{"formula": "GaN with an a-La0.9Pr0.1O1.5 overlayer", "xc": "ML-r2SCAN with hybrid band edges", "remark": "a learned potential made the glass; this method failed a lab check; 4f levels left out", "electron barrier [eV]": 1.65}